# Surrogate-model predictions for materials that may not exist (not calculations)

1. RaCoO3 in R-3, #148: ML-r²SCAN static k value 18.5
2. HfPd3 deposited on CdSe(0001): ML-r²SCAN interfacial energy 0.97 J/m2
3. junction between GaAsSb (Sb content 93.75%) and GeSn (Sn content 3.125%) (substrate: Si0.75Ge0.25(001)): ML-HSE06 + SOC (remark: this method failed a lab check) electron barrier from GaAs0.0625Sb0.9375 into Ge0.96875Sn0.03125 -0.01 eV
4. Na3Sc2RhO6 in I222, #23: ML-r²SCAN CBM effective mass 3.2 m_e
5. BaAl2P2 in P63/mmc: ML-HSE predicted E_gap 0.25 eV
6. AgLi2SbSe2 in I-4m2: ML-HSE ε_∞ 8.7
7. junction between Pb0.5Sr0.5TiO3 and Ba0.5Ca0.5Zr0.25Hf0.75O3 (substrate: K0.5Ag0.5TaO3(001)): an ML model of a dielectric-dependent hybrid + SOC (remark: this method failed a lab check) hole barrier from Pb0.5Sr0.5TiO3 into Ba0.5Ca0.5Zr0.25Hf0.75O3 1.40 eV
8. Hg4ZnSe5 in R3m, #160: ML-r²SCAN+rVV10 (remark: without LO-TO splitting) maximum zone-center phonon frequency (no LO-TO splitting) 214 cm⁻¹
9. YIr2 deposited on SiGe(110): ML-r²SCAN with HSE06 band edges (remark: this method failed a lab check) n-type SBH 0.65 eV
10. YRh4Si2 in Pnma, #62, (210)-oriented surface: ML-r²SCAN surface energy σ 1.92 J/m2
11. CdIn2ZrP4 in I-42m, #121, temperature: 300: ML-r²SCAN+rVV10 isotopically pure average lattice thermal conductivity at room temperature (r2SCAN, BTE) 14.7 W/(m K)
12. KTaO3/Sr0.5Pb0.5ZrO3 on Ba0.5Sr0.5Zr0.25Sn0.75O3(001): an ML model of a dielectric-dependent hybrid + SOC (remark: this method failed a lab check) electron barrier from KTaO3 into Sr0.5Pb0.5ZrO3 1.51 eV
13. NbVO5 in P4/n, #85: ML-DD-r²SCANH with spin-orbit coupling predicted E_gap 3.85 eV
14. Sb2O2(SeO4) in C2/c: ML-r²SCAN+rVV10 bulk modulus B 41.6 GPa
15. ZnAl3SiN5 in P222_1, #17: ML-r²SCAN bulk modulus B 213 GPa
16. Mn in I-43m, #217, dilute limit of In doping: ML-r²SCAN solution enthalpy referenced to the pure solute element -0.15 eV
17. junction between InAs and InAlP (In content 56.25%) (substrate: Al0.5Ga0.5Sb(001)): ML-HSE06 + SOC (remark: this method failed a lab check) electron barrier from InAs into In0.5625Al0.4375P 0.81 eV
18. GdAuTe2 in P-42_1m, #113: ML-HSE predicted E_gap 0.91 eV
19. Ca3RhN in Cmcm: ML-r²SCAN bulk modulus B 54 GPa
20. Nb3Sb deposited on 6H-SiC(000-1): ML-r²SCAN interfacial energy 1.74 J/m2
21. junction between Ca0.5Pb0.5HfO3 and BaZrO3 (substrate: KTaO3(001)): an ML model of a dielectric-dependent hybrid + SOC (remark: this method failed a lab check) hole barrier from Ca0.5Pb0.5HfO3 into BaZrO3 1.44 eV
22. GaAs0.0625Sb0.9375/In0.4375Al0.4375Ga0.125Sb on GaAs(001): ML-HSE06 + SOC (remark: this method failed a lab check) hole barrier from GaAs0.0625Sb0.9375 into In0.4375Al0.4375Ga0.125Sb 0.02 eV
23. Zr2Ti3Sn4N12 in Cc: ML-r²SCAN E_f -0.87 eV/atom
24. C10H10N4O in P-1, #2: ML-r²SCAN static k value 4.02